Surrogate-model predictions for real and hypothetical materials (not first-principles results).

At the ML-r2SCAN+U level, monoclinic Cr2Ga2NiCaO8 (C2) shows a compression modulus of 162 GPa.